Surrogate-model predictions

Pm-3m Ti3AlC(110) on P42/mnm CoGa3(100) by surrogate r2SCAN+rVV10 -> work of separation (WoS) 4 J m-2